Task: estimate the ML-HSE06 + SOC result for the CdTe0.75S0.25/Mg0.75Cd0.25Te heterojunction on a (001) GaSb substrate (remark: this method failed a lab check).
Answer: hole barrier from the first layer into the second 0.30 eV